Output of a DFT surrogate for real and hypothetical materials:

With ML-r2SCAN meta-GGA, we obtain for a (0001) slab of Nd15BiO24 (R3, rhombohedral) a surface energy per unit area of 0.95 J m-2.

With ML-r2SCAN+rVV10, we obtain for the Y2O3 (110)–CoAl (110) interface (remark: this method failed a lab check) an ideal work of separation of 1.31 J m-2.

Calculations on the (10-1) surface of La2YB3N6 (P-1) with ML-r2SCAN+rVV10 yield an E_vac − E_VBM of 3.58 eV.

With ML-r2SCAN+rVV10, we obtain for hexagonal Hf (10-11) on monoclinic La2Si2O7 (011) (remark: this method failed a lab check) an ideal work of separation of 1.43 J m-2.

With ML-r2SCAN meta-GGA, we obtain for Pb3GeV2O9 (P-3m1, trigonal) an enthalpy of formation of -1.92 eV atom⁻¹.

With ML-r2SCAN meta-GGA, we obtain for Mg4ScIn3 (P4/mmm) a B0 of 51.1 GPa.

With ML-r2SCAN meta-GGA, we obtain for a neutral gold monovacancy (VAu) in Sr2AuIn7 (P-4m2, tetragonal) (Au-rich) a ΔEf of 0.78 eV.

Calculations on BaGeSe2 (C2/c) with ML-r2SCAN+rVV10 (remark: without LO-TO splitting) yield a highest Γ-point phonon frequency of 218 cm^-1.

Calculations on amorphous Al49Si33Hf18 oxynitride with 18% N with ML-r2SCAN+rVV10 (remark: a learned potential made the glass) yield a density of 4.31 g cm⁻³.

Calculations on an AlTl/amorphous ZrO2 stack with ML-r2SCAN meta-GGA (remark: a learned potential made the glass) yield an unrelaxed W_sep of 1.26 J m-2.

Calculations on Th2CIn (P6_3/mmc, hexagonal) with ML-r2SCAN+rVV10 yield a B0 of 80 GPa.

With ML-r2SCAN+rVV10, we obtain for Si22.4La15.3Al3.7O29.3N29.3 glass (remark: a learned potential made the glass) an E of 111 GPa.